Estimates for ideal, clean interfaces

the Mo2N(001) [I41/amd]/Zr3Al3C5(0001) [P63/mmc] interface was studied in ML-r²SCAN+rVV10, where its work of separation equals 2.78 J/m^2.
Within ML-r²SCAN+rVV10, the ScS(100) [Fm-3m]/Pt5Se4(001) [P21/c] interface is found to have a work of separation of 1.67 J/m^2.